Rough figures, taken from calculations and perturbed at random

monoclinic HfO₂ in P2₁/c, no. 14, H–Mg defect pair (Hᵢ–Mg_Hf) by approximate hybrid DFT (HSE06) (remark: the host may rearrange around Mg_Hf–H_i(+1); the host may rearrange around Mg_Hf(+2)) => binding energy (Fermi level at the host's own trapped hole's level, energy cost of separating the pair) -0.12 eV